Ga2MoBi9 [P4/mmm] / ML-r²SCAN / spin polarisation of current: -2 %
KTlF4 [P31] / ML-r²SCAN / cohesive energy with spin-orbit coupling: 3.38 eV/atom
Pd2Cu8AgAu13 [Cmmm] / ML-r²SCAN / absorption of a small sphere in water (400 to 700 nm): 26.3 μm²/μm³
CsNb3O2N4 [P-3m1] / ML-r²SCAN / density: 5.06 g/cm³
hexagonal La(0001) on V2AlC(0001) / ML-r²SCAN+rVV10 / contact potential: -1.45 eV
Zn3As2S8 [P-4n2] / ML-r²SCAN shifted to the HSE06 gap / refractive index at 589 nm (across c): 2.52
Ge(110) contacted by VIr / ML-r²SCAN with HSE06 band edges (remark: this method failed a lab check) / hole barrier: 0.08 eV
La10YAl2CoSn2 [P42/mnm] / ML-r²SCAN / daylight through a 10 nm film: 24.5 %